## Cd3PoTe2 (P3m1), temperature: 300
ML-r²SCAN+rVV10 results
isotropic average of the lattice thermal conductivity tensor at 300 K without isotopic disorder (phonon Boltzmann equation, r2SCAN meta-GGA): 2.66 W/mK

## BaHo2S4 (Pnma), at 300 K
ML-DFT (r2SCAN) results
κL (isotopically pure): 3.4 W/mK

## In3AsP2 (Cc), temperature: 300
ML-DFT (r2SCAN) results
isotropic average of the lattice thermal conductivity tensor at 300 K without isotopic disorder (phonon Boltzmann equation, r2SCAN meta-GGA): 34 W/mK

## Zn2Zr3O8 (P6_3mc)
ML-DFT (r2SCAN) results
isotropic average of the lattice thermal conductivity tensor at 300 K without isotopic disorder (phonon Boltzmann equation, r2SCAN meta-GGA): 4.9 W/mK